Formula	Space group	Theory	Remark	Highest phonon wavenumber at q = 0 (without LO–TO splitting) [cm⁻¹]
MgFe₇SnPt₇O₃₂	#42	ML-r²SCAN+U	without LO-TO splitting	719
La₈O₈Te₃S	#123	ML-DFT-r2SCAN	without LO-TO splitting	525
CdZn3S4	P-1	ML-DFT-r2SCAN	without LO-TO splitting	333
Bi₃SbW₂N₈	#164	ML-DFT-r2SCAN	without LO-TO splitting	980